Estimates, from a fitted model

Columns: ML-estimated Debye temperature θ_D [K]; ML-estimated room-temperature thermal conductivity [W/(m K)]; ML-estimated Young's modulus [gigapascals]
PSn2 248 19 79
BaFe4P12 649 9 270
Co2.64GeTe0.8S1.2 317 2.8 126
S3C4N6Te10 177 1.6 29.8
AgSe4YZn2 221 1.0 58
P6_3/m YRh3Sn2 331 17 174
CeS9.6Os4As2.4 280 3.5 102
LiGd2GeO6 443 3.2 158
KCd3Ru4O12 422 3.0 154
Ni0.4Fe1.6As 325 3.8 135
Fe2.64Ge0.5S0.5Te2 208 2.1 56
Pnma PrIrBi2 181 7.9 87
Lu0.21Sc0.79MnSi 442 4.1 178
Na2Ag3Sn 193 40 44.3
Na1.52Al0.98Si0.48Ga0.014 349 1.8 42.3
LaCu4P12 460 3.4 140